crystal; symmetry; theory; remark; result
In0.1875Ga0.8125As0.3125Sb0.6875/In0.4375Ga0.5625Sb heterostructure, coherently strained to (110)-oriented InAs; -; ML-HSE06 + spin-orbit coupling; this method failed a lab check; CBO (In0.4375Ga0.5625Sb relative to In0.1875Ga0.8125As0.3125Sb0.6875) 0.37 eV
Rb2CuAuH6; I4/mmm; ML-r²SCAN; -; me* 0.47 m₀
ScMgNiZn; F-43m; ML-r²SCAN; -; bulk modulus B 89 GPa
Ba2Bi6Ge3; P-62m; ML-r²SCAN; -; bulk modulus B 35.3 GPa